Rough figures, taken from calculations and perturbed at random.

As for the W(110) [Im-3m]/SnS2(0001) [P-3m1] interface (remark: this method failed a lab check: a barrier's change between two metals on one substrate), the electron barrier height with approximate r2SCAN+rVV10 with HSE06 band edges comes out at 0.62 eV.
At the approximate r2SCAN+rVV10 with HSE06 band edges level, the electron barrier height for Pm-3n W(100) on P4/mbm KAlF4(001) (remark: this method failed a lab check: a barrier's change between two metals on one substrate) is 4.10 eV.
Next is MoSi2 on Si(110), with segregated S (remark: this method failed its lab check), where approximate r2SCAN with HSE06 band edges puts the electron barrier height at about 0.1 eV.
Result for ZrCu5 on InGaAs2(001) (remark: this method failed its lab check), approximate r2SCAN with HSE06 band edges level, electron barrier height: about -0.1 eV.
Here the electron barrier height for monolayer phosphorene on Pd(100) (remark: this method failed a lab check: a barrier's change between two contacts, against spectra) is given by approximate r2SCAN+rVV10 with HSE06 band edges as about 0.4 eV.
For P63/mmc Ru(10-10) on Aem2 Bi2TeO5(100) (remark: this method failed a lab check: a barrier's change between two metals on one substrate), approximate r2SCAN+rVV10 with HSE06 band edges gives the electron barrier height as about 0.94 eV.
Our approximate r2SCAN with HSE06 band edges estimate of the electron barrier height for 4H-SiC(0001) covered by Ba (remark: this method failed its lab check) is 0.70 eV.
Applied to Ge(111) covered by Ca2N (remark: this method failed its lab check), approximate r2SCAN with HSE06 band edges gives the electron barrier height as 0.4 eV.
Property: electron barrier height; system: the HfMo2(100) [Fd-3m]/SrZnF4(001) [I41/a] interface (remark: this method failed a lab check: a barrier's change between two metals on one substrate); approximate r2SCAN+rVV10 with HSE06 band edges value: about 0.5 eV.
The approximate r2SCAN+rVV10 with HSE06 band edges electron barrier height for Ag(001) on top of HfO2(110) (polar orthorhombic hafnia type) is about 2.82 eV.
When the Ti3Al(0001) [P63/mmc]/SrGeTeO6(0001) [P312] interface (remark: this method failed a lab check: a barrier's change between two metals on one substrate) is treated with approximate r2SCAN+rVV10 with HSE06 band edges, the electron barrier height is 2.3 eV.
The approximate r2SCAN+rVV10 with HSE06 band edges prediction for the electron barrier height of Pd(001) on LaGaO3(120) (orthorhombic perovskite structure) is 3.0 eV.
Approximate r2SCAN with HSE06 band edges predicts the electron barrier height for InAs(001) covered by TiSi (remark: this method failed a lab check: a barrier's change between two contacts on one III–V crystal; this method failed a lab check: a barrier's change between two nitrides or other such compounds on Si or Ge) to be about -0.10 eV.
